crystal & space group & system & method & remark & formation energy ΔE$_{f}$ with the Fermi level at the center of the bandgap [eV] \\
\hline
KScTe$_{2}$ & R$\bar{3}$m & F replacing Te (FTe), in the growth regime where the defect forms most readily & ML-r2SCAN+rVV10 with HSE06 band edges & further charges may be stable & 0.82 \\